CaCoC₂O₆ (space group R-3) was studied in ML-r²SCAN+U, where its Young's modulus equals 111 GPa.

Within ML-r²SCAN+rVV10, Ca₆ZnHg₂P₇S₂ (space group Imm2) is found to have a Young's modulus of 92 GPa.

Within ML-DFT-r2SCAN, Rb3Ra3As2P (space group P-3m1) is found to have a Young's modulus of 26.9 GPa.

HoV₂Cd₂P₂Ru₂ (space group Cmmm) was studied in ML-DFT-r2SCAN, where its Young's modulus equals 149 GPa.

Sr4MnSb4 (space group P42/nmc) was studied in ML-DFT-r2SCAN, where its Young's modulus equals 45.7 GPa.

PtMoMg₂ (space group P4/mmm) was studied in ML-DFT-r2SCAN, where its Young's modulus equals 148 GPa.

Within ML-DFT-r2SCAN, ordered Ti₂.₅Hf₀.₅Zn (space group I-42m) is found to have a Young's modulus of 135 GPa.

Sc₂GeO (space group R-3m) was studied in ML-DFT-r2SCAN, where its Young's modulus equals 133 GPa.

Bi₂MgCs₂TeO₇ (space group P2₁/c) was studied in ML-r²SCAN+rVV10, where its Young's modulus equals 44.3 GPa.

ScPt2Sn (space group Fm-3m) was studied in ML-DFT-r2SCAN, where its Young's modulus equals 68 GPa.

HfAl (space group P4/mmm) was studied in ML-DFT-r2SCAN, where its Young's modulus equals 172 GPa.

Within ML-DFT-r2SCAN, Ta21Ni2Bi7MoRh6 (space group P6322) is found to have a Young's modulus of 176 GPa.